Surrogate-model predictions

crystal	symmetry	case	theory	remark	result
wurtzite AlN	-	Ta_Al substitutional defect as a nearest neighbour of Mn on the Al sublattice	surrogate HSE06	shallow levels aren't counted	ε(+2/+1) above the valence band maximum 1.19 eV
HfZrO4	Pc	first-neighbour pair formed by a single Be atom replacing Hf and Y on the Hf sublattice, an ordered alloy	estimated HSE06	shallow levels aren't counted	thermodynamic -1/-3 level above the valence band 1.8 eV
wurtzite GaN	-	B replacing a Ga atom next to Ba replacing a Ga atom	ML-predicted HSE06	shallow levels aren't counted	energy of the +1/0 transition above the valence band top 0.64 eV
monoclinic HfO2	-	single Mo atom replacing Hf directly beside the Lu_Hf substitutional defect	ML-HSE06	shallow levels aren't counted	energy of the +1/0 transition above the valence band top 2.82 eV
alpha-Al2O3	-	extra Cr atom between lattice sites immediately neighbouring the N-on-O substitution	ML-estimated HSE06	shallow levels aren't counted	transition level above valence band (+3/+2) 0.87 eV
β-Ga2O3	-	Cl on O's site next to Sr on Ga's site	ML-predicted HSE06	shallow levels aren't counted	+2/+1 charge-state transition energy above the VBM 0.43 eV